Neural-network predictions for real and hypothetical materials

interface of ZnₓCd₁₋ₓSe (x = 0.375) with In₀.₀₆₂₅Al₀.₃₁₂₅Ga₀.₆₂₅As on a (001) GaAs substrate by ML-HSE06 + spin-orbit coupling (remark: this method failed a lab check) → hole barrier from the first layer into the second -0.58 eV
Al0.8125Ga0.1875Sb/MgS0.4375Te0.5625 on In0.75Al0.25As(110) by ML-HSE06 + spin-orbit coupling (remark: this method failed a lab check) → hole barrier from the first layer into the second 1.64 eV
interface of InₓGa₁₋ₓAs (x = 0.1875) with Al₀.₃₇₅Ga₀.₆₂₅As₀.₈₇₅Sb₀.₁₂₅ on a (001) GaAs substrate by ML-HSE06 + spin-orbit coupling (remark: this method failed a lab check) → hole barrier from the first layer into the second 0.05 eV
interface of GaAs with GaAs₁₋ₓPₓ (x = 0.5) on a (001) InP substrate by ML-HSE06 + spin-orbit coupling (remark: this method failed a lab check) → hole barrier from the first layer into the second 0.10 eV
interface of GaAs₁₋ₓPₓ (x = 0.25) with InₓGa₁₋ₓAs (x = 0.25) on a (001) Ge₀.₈₇₅Sn₀.₁₂₅ substrate by ML-HSE06 + spin-orbit coupling (remark: this method failed a lab check) → hole barrier from the first layer into the second 0.02 eV
interface of MgS₀.₃₇₅Se₀.₅₆₂₅Te₀.₀₆₂₅ with In₀.₂₅Al₀.₇₅As₀.₂₅Sb₀.₇₅ on a (110) Ge substrate by ML-HSE06 + spin-orbit coupling (remark: this method failed a lab check) → hole barrier from the first layer into the second -2.33 eV
interface of InₓGa₁₋ₓAs (x = 0.3125) with In₀.₅Al₀.₁₂₅Ga₀.₃₇₅As on a (001) AlAs₀.₈₇₅Sb₀.₁₂₅ substrate by ML-HSE06 + spin-orbit coupling (remark: this method failed a lab check) → hole barrier from the first layer into the second 0.02 eV
In0.5625Al0.4375Sb/Cd0.875Mg0.125Se0.1875Te0.8125 on CdTe(001) by ML-HSE06 + spin-orbit coupling (remark: this method failed a lab check) → hole barrier from the first layer into the second 0.71 eV
interface of In₀.₅Al₀.₅As₀.₃₇₅P₀.₆₂₅ with Si₀.₁₈₇₅Ge₀.₇₅Sn₀.₀₆₂₅ on a (001) Ge₀.₉₆₈₇₅Sn₀.₀₃₁₂₅ substrate by ML-HSE06 + spin-orbit coupling (remark: this method failed a lab check) → hole barrier from the first layer into the second -0.98 eV
interface of InₓGa₁₋ₓAs (x = 0.1875) with GaAs on a (001) InP substrate by ML-HSE06 + spin-orbit coupling (remark: this method failed a lab check) → hole barrier from the first layer into the second -0.06 eV
interface of InₓGa₁₋ₓAs (x = 0.3125) with In₀.₃₁₂₅Al₀.₆₈₇₅P₀.₅₆₂₅Sb₀.₄₃₇₅ on a (001) InP substrate by ML-HSE06 + spin-orbit coupling (remark: this method failed a lab check) → hole barrier from the first layer into the second 0.10 eV
interface of ZnS₀.₅₆₂₅Se₀.₁₂₅Te₀.₃₁₂₅ with MgS₁₋ₓSeₓ (x = 0.125) on a (001) GaAs substrate by ML-HSE06 + spin-orbit coupling (remark: this method failed a lab check) → hole barrier from the first layer into the second 1.80 eV